crystal, space group, case, functional, migration barrier [eV]
MnTi3O8, P-4m2, "Mn diffusion via vacancies, ion charge: 2, path: the easiest", ML-r²SCAN on a learned potential's paths, 2.29
Ir2NbAl, P4/mmm, "migration of the Al interstitial, path: the easiest", ML-r²SCAN on a learned potential's paths, 0.83
Sr4V2O9, P-3c1, "Sr diffusion via vacancies, ion charge: 3, path: the easiest", ML-HSE06 on a learned potential's paths, 0.79
YAsO4, I4_1/amd, "Y diffusion via vacancies, ion charge: 3, path: the easiest", ML-r²SCAN on a learned potential's paths, 2.41
SnW3Te6, P6_3/mcm, "Te diffusion via vacancies, path: the easiest", ML-r²SCAN on a learned potential's paths, 1.45
CsSr3HfBiO8, I4/mcm, "migration of the Hf interstitial, ion charge: 3, path: the easiest", ML-HSE06 on a learned potential's paths, 1.72
Fe2Ge, Fm-3m, "Fe migration by the vacancy mechanism, charge: 2, path: the easiest", ML-r²SCAN on a learned potential's paths, 0.69
Ni2MnSbO6, P1, "migration of the O interstitial, ion charge: -2, path: the easiest", ML-r²SCAN on a learned potential's paths, 0.84
BaRhAgGe, P4/nmm, "Ag diffusion via vacancies, path: the easiest", ML-r²SCAN on a learned potential's paths, 0.73
PbS2, Pa-3, "S diffusion via vacancies, path: the easiest", ML-r²SCAN on a learned potential's paths, 0.66
MnGe2, P6_422, "Ge diffusion via vacancies, path: the easiest", ML-r²SCAN on a learned potential's paths, 0.29
Na(NH3)I, P2_1/m, "N diffusion via vacancies, ion charge: -3, path: the easiest", ML-HSE06 on a learned potential's paths, 0.68
AuPd4, Ccce, "Pd diffusion via vacancies, path: the easiest", ML-r²SCAN on a learned potential's paths, 0.96
Li9Fe3Sb2N4, Cmce, "Li migration by the vacancy mechanism, charge: 2, path: the easiest", ML-HSE06 on a learned potential's paths, 0.49
Li2Be2Ga2Te3As6, P2_12_12_1, "migration of the Li interstitial, ion charge: 1, path: the easiest", ML-r²SCAN+rVV10 on a learned potential's paths, 0.33
HfSnO4, I-4m2, "migration of the O interstitial, path: the easiest", ML-r²SCAN on a learned potential's paths, 1.30
Rb2Li10Cu5Te3Se18, I-42m, "migration of the Li interstitial, path: the easiest", ML-r²SCAN on a learned potential's paths, 0.28
Ge2Si3Se5, P-1, "migration of the Ge interstitial, ion charge: 1, path: the easiest", ML-HSE06 on a learned potential's paths, 0.56
HgCd7Te8, F-43m, "migration of the Hg interstitial, ion charge: 2, path: the easiest", ML-HSE06 on a learned potential's paths, 0.62
Ta13Mo3, Amm2, "Ta diffusion via vacancies, path: the easiest", ML-r²SCAN on a learned potential's paths, 1.09
SrIn2O4, Cmcm, "O migration by the interstitial mechanism, charge: -2, path: the easiest", ML-r²SCAN on a learned potential's paths, 0.74
Mg3GaN3, Pm, "Mg migration by the vacancy mechanism, charge: 2, path: the easiest", ML-HSE06 on a learned potential's paths, 0.94
Ca2Pt2Al, C2/c, "Ca diffusion via vacancies, path: the easiest", ML-r²SCAN on a learned potential's paths, 0.81
PbO, Fm-3m, "Pb diffusion via vacancies, ion charge: 2, path: the easiest", ML-r²SCAN+rVV10 on a learned potential's paths, 1.36